Rough figures, taken from calculations and perturbed at random

{"formula": "silicon", "case": "Al substituting for Si paired with the Cr_i defect at nearest-neighbour distance", "xc": "approximate HSE06", "transition level above valence band (+1/0) [eV]": 0.25}
{"formula": "InGaZnO4", "sg": "P2/m", "case": "Ga at a Zn site paired with an O interstitial, an ordered alloy", "xc": "approximate HSE06", "transition level above valence band (+1/-1) [eV]": 1.9}
{"formula": "α-quartz SiO2", "case": "complex of C in place of one Si atom and Mg substituting for Si", "xc": "approximate HSE06", "remark": "C_Si–Mg_Si can rearrange into a lower defect", "position of the -1/-2 level above the VBM [eV]": 3.42}
{"formula": "MgO", "sg": "Fm-3m", "case": "nearest-neighbour configuration of Ti substituting for Mg and interstitial H", "xc": "approximate HSE06", "transition level above valence band (+1/0) [eV]": 4.14}
{"formula": "wurtzite GaN", "sg": "P63mc", "case": "As substituting for N directly beside an extra Be atom between lattice sites", "xc": "approximate HSE06", "remark": "the host may rearrange around As_N–Be_i(0)", "+2/0 thermodynamic level (from VBM) [eV]": 3.09}
{"formula": "c-BN", "case": "Si-on-B substitution immediately neighbouring O on the N sublattice", "xc": "approximate HSE06", "transition level above valence band (+2/0) [eV]": 4.13}
{"formula": "theta-Al2O3", "case": "N occupying one O site and F occupying one O site side by side", "xc": "approximate HSE06", "transition level above valence band (+1/0) [eV]": 2.26}
{"formula": "bulk 2H-WSe2", "case": "nearest-neighbour pair of one O atom in place of a host Se atom and substitutional P on the Se site", "xc": "approximate HSE06", "ε(0/-1) − E_V [eV]": -0.23}
{"formula": "HfO2", "sg": "Pca21", "case": "Al on the Hf site next to a H interstitial", "xc": "approximate HSE06", "thermodynamic 0/-2 level above the valence band [eV]": 4.1}
{"formula": "cubic Y2O3", "sg": "Ia-3", "case": "O_i interstitial", "xc": "approximate HSE06", "transition level for +2/+1 relative to the VBM [eV]": 0.29}
{"formula": "4H-SiC", "sg": "P63mc", "case": "S at a site normally held by C as a nearest neighbour of As at a site normally held by Si", "xc": "approximate HSE06", "location of ε(+3/+2) above the valence band edge [eV]": 1.24}
{"formula": "monoclinic ZrO2", "case": "substitutional Sc on the Zr site as a nearest neighbour of C substituting for O", "xc": "approximate HSE06", "remark": "C_O–Sc_Zr(+3) has rearranged away from the named sites", "energy of the +3/+1 transition above the valence band top [eV]": 3.27}